Machine-learning estimates, not calculations

We ran ML-estimated r2SCAN+rVV10 on F-43m ZnS(100) on P-4m2 InGaP2(112) [zincblende (110)] and found that its work of separation is 0.8 J/m². When Ag2F(10-10) [P-3m1] covered by Zn(0001) [P6_3/mmc] is calculated with ML-estimated r2SCAN+rVV10, the work of separation is 1.5 J/m². When I4/mcm Zr2Ni(211) on Pm-3m HfRu(100) is calculated with ML-estimated r2SCAN+rVV10, the work of separation is 5.2 J/m². We ran ML-estimated r2SCAN+rVV10 on PtSi(101) [Pnma] covered by PdSi(011) [Pnma] and found that its work of separation is 2.4 J/m².